Approximate values from a learned model for materials that may not exist (not first-principles results).

crystal; symmetry; functional; B0 [GPa]
TlSmMo₂O₈; No. 1; ML-r2SCAN meta-GGA; 62
TaNb₄SiB₂; No. 122; ML-r2SCAN meta-GGA; 223
CrNi₃Sb₄; No. 164; ML-r2SCAN meta-GGA; 104
Zr₁₅VN₁₆; No. 229; ML-r2SCAN meta-GGA; 258